| formula | symmetry | case | functional | remark | result |
|---|---|---|---|---|---|
| molybdenum diselenide monolayer/a-Ti0.9Si0.1O2 interface | - | - | ML-r2SCAN with hybrid band edges | a learned potential made the glass; this method failed a lab check | conduction band discontinuity (Ti0.9Si0.1O2 relative to MoSe2) 0.09 eV |
| Ba in Mo at 800 K | - | - | ML-r2SCAN meta-GGA | - | grain boundary segregation free energy -2.51 eV |
| Pt-Cr-Tc compound PtCrTc2 | P4/mmm, tetragonal | - | ML-r2SCAN meta-GGA | - | estimated electronic band gap 0.00 eV |
| C10H8Cl2AgN2 | Pban, orthorhombic | - | ML-r2SCAN+rVV10 | - | electron effective mass m* 4.7 mₑ |
| potassium dysprosium sulfide KDyS2 | R-3m, rhombohedral | - | ML-r2SCAN meta-GGA | - | effective mass of a hole (m*h) 0.88 mₑ |
| Cd11GeAs2Se2S8 | I222, orthorhombic | - | ML-r2SCAN, quasi-harmonic to first order | - | average linear CTE at 300 K (r2SCAN) 5.0 ×10⁻⁶ K⁻¹ |
| ordered V3In0.25Al0.75 | Pmmm, orthorhombic | - | ML-r2SCAN meta-GGA | - | formation enthalpy -0.14 eV/atom |
| strontium gallium oxide Sr5Ga3O13 | P6_3/m, hexagonal | - | ML-r2SCAN+U | - | G-modulus 33.7 GPa |
| lanthanum monosulfide/aluminum phosphide (110) interface | - | - | ML-r2SCAN with HSE06 band edges | this method failed a lab check | barrier height ΦBn 0.76 eV |
| HfMoPtO7 | P41 | - | ML-r2SCANh | without LO-TO splitting | highest Γ-point phonon frequency 935 cm⁻¹ |
| potassium erbium iron oxide KErFeO3 | Cmcm, orthorhombic | - | ML-r2SCAN+U | - | formation enthalpy -2.53 eV/atom |
| CaZn11Ge | C2/m | (131) surface | ML-r2SCAN meta-GGA | - | surface energy per unit area 0.83 J m⁻² |
| AlAs1−xPx (x = 0.1875)/Si1−xGex (x = 0.6875), coherently strained to (001)-oriented Si0.5Ge0.5 | - | - | ML-HSE06+SOC | this method failed a lab check | conduction band discontinuity ΔEc (positive if higher in Si0.3125Ge0.6875) 0.17 eV |
| molybdenum disilicide (110) [I4/mmm]/CdZnTe2(100) [P-4m2] [zincblende (110)] | - | - | ML-r2SCAN+rVV10 with HSE06 band edges | this method failed a lab check | barrier height ΦBn 0.63 eV |
| zinc beryllium sulfide Zn4BeS5 | I-4, tetragonal | hydrogen dopant on a zinc site | ML-HSE06 hybrid DFT | further charges may be stable | trap level Et − Ev (0/1+) 1.88 eV |
| RbTl(SeO4)2 | R32, rhombohedral | - | ML-HSE06 hybrid DFT | - | electronic part of the relative permittivity (εel) 2.86 |
| Pd3Te2(010) [Cmcm]/gallium nitride (110) [F-43m] | - | - | ML-r2SCAN+rVV10 with HSE06 band edges | this method failed a lab check | barrier height ΦBn 1.28 eV |
| HgCd2Zn2Se5 | I-4m2 | - | ML-r2SCAN+rVV10 | - | estimated electronic band gap 0.74 eV |
| radium lanthanum fluoride RaLa2F8 | I-42d, tetragonal | - | ML-r2SCAN meta-GGA | - | effective mass of a hole (m*h) 7.7 mₑ |
| amorphous B28N24Si28H20 at 2.419 g/cm³ | - | - | ML-r2SCAN+rVV10 | a learned potential made the glass | formation energy per atom (E_form) -0.32 eV/atom |
| YRh5/SiGe(110) interface | - | - | ML-r2SCAN with HSE06 band edges | this method failed a lab check | barrier height ΦBn 0.75 eV |
| barium palladium sulfide Ba6PdS5 | C2/m, monoclinic | (10-1) facet, from the bulk band edges | ML-HSE06 hybrid DFT | - | ionization potential (IP) 4.32 eV |
| ordered Ba0.25Sr0.75Mn2 | P3m1, trigonal | - | ML-r2SCAN meta-GGA | - | bulk modulus B 31.2 GPa |
| amorphous Si55Ta31Se14 | - | - | ML-r2SCAN meta-GGA | a learned potential made the glass | total dielectric constant (electronic + ionic) 16.9 |